formula  theory  remark  ideal work of separation [J m⁻²]
P4/nmm PrOBr(001) on Fm-3m NaCl(100)  ML-r2SCAN+rVV10  this method failed a lab check  0.27
Fd-3m LaRu2(100) on I4/mmm MoSi2(001)  ML-r2SCAN+rVV10  this method failed a lab check  4.27